| formula | space group | functional | remark | result |
|---|---|---|---|---|
| AlPd on amorphous HfO2 with 4.5 O/nm² between them | - | ML-DFT-r2SCAN | a learned potential made the glass | unrelaxed work of separation 3.67 J/m^2 |
| YSc3Cd2S8 | P21/c | ML-DFT-HSE06 | - | high-frequency dielectric constant ε<sub>∞</sub> 6.03 |
| RbCrF<sub>6</sub> | R-3 | ML-DFT-HSE06 | - | high-frequency dielectric constant ε<sub>∞</sub> 2.35 |
| a-Be<sub>0.6</sub>Hf<sub>0.4</sub>O<sub>0.85</sub>N<sub>0.37</sub> on SiGe | - | ML-r2SCAN with hybrid band edges | a learned potential made the glass; this method failed a lab check | electron tunneling barrier 1.95 eV |
| Lu<sub>3</sub>Sc<sub>3</sub>Al<sub>2</sub>O<sub>12</sub> | Imma | ML-DFT-r2SCAN | - | E<sub>f</sub> -3.72 eV atom⁻¹ |
| amorphous Ni60Bi20Ti20 oxide | - | ML-r2SCAN with HSE06's shift | a learned potential made the glass; this method failed a lab check | estimated Tauc optical gap 3.64 eV |
| FeCr<sub>2</sub>O<sub>4</sub> | I4<sub>1</sub>/amd | ML-r2SCAN+U and HSE06 | - | static dielectric constant ε<sub>0</sub> 11.9 |
| TiWAs2 | Imm2 | ML-DFT-r2SCAN | - | bulk modulus 168 GPa |